Estimates, from a fitted model

Columns: ML-estimated band gap [electron-volts]; ML-estimated formation energy [eV atom⁻¹]; ML-estimated average atomic volume [Å³]; ML-estimated bulk modulus B [GPa]
Ge0.8RuSi0.2: 0.18 -0.42 13.9 184
Zr2Y2S2O5 (space group I4/mmm, #139): 3.2 -3.45 15.8 133
Tl0.97K0.03P5: 1.5 -0.04 23 24.0
Ag8GeS5.7Se0.3: 1.2 -0.21 20 52
NaYbP1.8As0.2S6: 1.9 -1.02 22 31.8
TmP2LaO8: 8.0 -3.41 12.3 128
MgTe9: 0.59 -0.17 33 24.6
AgCdRbSe2: 1.9 -0.78 28 25.7